* SrMg2Bi2 in P-3m1, (0001) surface, from the bulk band edges: ML-r²SCAN+rVV10 E$_{vac}$ − E$_{VBM}$ 3.81 eV
* trigonal Eu$_{2}$SeBr$_{2}$ in P$\bar{3}$m1, trigonal, (01$\bar{1}$1) facet, from the bulk band edges: ML-r²SCAN+rVV10 E$_{vac}$ − E$_{VBM}$ 3.34 eV
* triclinic Ni$_{3}$Cr$_{4}$Nb$_{6}$O$_{24}$ in P$\bar{1}$, triclinic, (001) facet, from the bulk band edges: ML-hybrid DFT (HSE06) E$_{vac}$ − E$_{VBM}$ 6.70 eV
* triclinic RuPtF$_{6}$ in P$\bar{1}$, triclinic, (01$\bar{1}$) facet, from the bulk band edges: ML-DFT (r2SCAN) E$_{vac}$ − E$_{VBM}$ 6.91 eV
* orthorhombic HgMnSe$_{2}$ in Pnma, orthorhombic, (100) facet, from the bulk band edges: ML-r²SCAN+rVV10 E$_{vac}$ − E$_{VBM}$ 5.51 eV
* UTi3Te2O12 in I41md, (110) surface, from the bulk band edges: ML-hybrid DFT (HSE06) E$_{vac}$ − E$_{VBM}$ 6.74 eV
* hexagonal PF$_{3}$ (phosphorus trifluoride) in P6$_{3}$, hexagonal, (11$\bar{2}$0) facet, from the bulk band edges: ML-r²SCAN+rVV10 E$_{vac}$ − E$_{VBM}$ 7.87 eV
* monoclinic AuAlS$_{2}$ in C2/c, monoclinic, (11$\bar{4}$) facet, from the bulk band edges: ML-DFT (r2SCAN) E$_{vac}$ − E$_{VBM}$ 5.98 eV
* Ti7MoPt7S7F45 in P-42m, (110) surface, from the bulk band edges: ML-hybrid DFT (HSE06) E$_{vac}$ − E$_{VBM}$ 7.58 eV
* triclinic Mo$_{4}$BrCl$_{3}$O$_{10}$ in P$\bar{1}$, triclinic, (2$\bar{2}$1) facet, from the bulk band edges: ML-r²SCAN+U E$_{vac}$ − E$_{VBM}$ 7.63 eV
* orthorhombic Ba$_{2}$Ca$_{2}$Mg$_{8}$In$_{3}$Au$_{3}$Se$_{21}$ in Cmc2$_{1}$, orthorhombic, (100) facet, from the bulk band edges: ML-r²SCAN+rVV10 E$_{vac}$ − E$_{VBM}$ 5.53 eV
* Ra2WO5 in Pnma, (010) surface, from the bulk band edges: ML-hybrid DFT (HSE06) E$_{vac}$ − E$_{VBM}$ 4.96 eV
* tetragonal Mg$_{2}$CaSb$_{2}$ in I4/mmm, tetragonal, (211) facet, from the bulk band edges: ML-DFT (r2SCAN) E$_{vac}$ − E$_{VBM}$ 3.78 eV
* BaSrTiSe4 in P21/m, (201) surface, from the bulk band edges: ML-hybrid DFT (HSE06) E$_{vac}$ − E$_{VBM}$ 5.13 eV
* hexagonal YSiO$_{3}$F in P$\bar{6}$2c, hexagonal, (10$\bar{1}$2) facet, from the bulk band edges: ML-DFT (r2SCAN) E$_{vac}$ − E$_{VBM}$ 7.84 eV
* orthorhombic ScNbO$_{4}$ (scandium niobate) in Cmcm, orthorhombic, (011) facet, from the bulk band edges: ML-hybrid DFT (HSE06) E$_{vac}$ − E$_{VBM}$ 8.92 eV
* K2GeSe4 in C2/m, (110) surface, from the bulk band edges: ML-hybrid DFT (HSE06) E$_{vac}$ − E$_{VBM}$ 5.04 eV
* triclinic C$_{10}$H$_{7}$N$_{3}$ in P$\bar{1}$, triclinic, (121) facet, from the bulk band edges: ML-hybrid DFT (HSE06) E$_{vac}$ − E$_{VBM}$ 6.17 eV
* tetragonal MgSiP$_{2}$ (magnesium silicon phosphide) in I$\bar{4}$2d, tetragonal, (101) facet, from the bulk band edges: ML-DFT (r2SCAN) E$_{vac}$ − E$_{VBM}$ 4.98 eV
* tetragonal LiHfON in I4$_{1}$md, tetragonal, (001) facet, from the bulk band edges: ML-hybrid DFT (HSE06) E$_{vac}$ − E$_{VBM}$ 4.89 eV
* MgZn2Ge3 in Cc, (010) surface, from the bulk band edges: ML-hybrid DFT (HSE06) E$_{vac}$ − E$_{VBM}$ 4.68 eV
* rhombohedral Bi$_{3}$ScO$_{6}$ in R$\bar{3}$, rhombohedral, (14$\bar{5}$0) facet, from the bulk band edges: ML-DFT (r2SCAN) E$_{vac}$ − E$_{VBM}$ 4.90 eV
* Cs2HfO2(O2) in C2/c, (11-1) surface, from the bulk band edges: ML-DFT (r2SCAN) E$_{vac}$ − E$_{VBM}$ 3.86 eV
* rhombohedral TlInS$_{2}$ (thallium indium disulfide) in R$\bar{3}$m, rhombohedral, (10$\bar{1}$4) facet, from the bulk band edges: ML-DFT (r2SCAN) E$_{vac}$ − E$_{VBM}$ 4.78 eV
* monoclinic SiSeS in C2/m, monoclinic, (100) facet, from the bulk band edges: ML-r²SCAN+rVV10 E$_{vac}$ − E$_{VBM}$ 6.05 eV
* monoclinic Cs$_{2}$OTe$_{2}$ in Cc, monoclinic, (010) facet, from the bulk band edges: ML-hybrid DFT (HSE06) E$_{vac}$ − E$_{VBM}$ 3.98 eV
* orthorhombic ZnSbAsO$_{4}$ in Pbam, orthorhombic, (211) facet, from the bulk band edges: ML-hybrid DFT (HSE06) E$_{vac}$ − E$_{VBM}$ 7.00 eV
* tetragonal Cu$_{2}$Te$_{2}$O$_{5}$Cl$_{2}$ in P$\bar{4}$, tetragonal, (001) facet, from the bulk band edges: ML-DFT (r2SCAN) E$_{vac}$ − E$_{VBM}$ 6.99 eV
* orthorhombic DyOI in Pmmn, orthorhombic, (001) facet, from the bulk band edges: ML-hybrid DFT (HSE06) (remark: 4f levels left out) E$_{vac}$ − E$_{VBM}$ 7.11 eV
* triclinic C$_{12}$H$_{8}$ClFN$_{4}$O$_{7}$ in P$\bar{1}$, triclinic, (03$\bar{1}$) facet, from the bulk band edges: ML-hybrid DFT (HSE06) E$_{vac}$ − E$_{VBM}$ 6.98 eV
* tetragonal Ac$_{2}$TeSe$_{2}$ in I$\bar{4}$2d, tetragonal, (001) facet, from the bulk band edges: ML-hybrid DFT (HSE06) E$_{vac}$ − E$_{VBM}$ 5.54 eV
* trigonal Y$_{4}$As$_{2}$Te$_{3}$ in P$\bar{3}$m1, trigonal, (21$\bar{3}$2) facet, from the bulk band edges: ML-r²SCAN+rVV10 E$_{vac}$ − E$_{VBM}$ 4.92 eV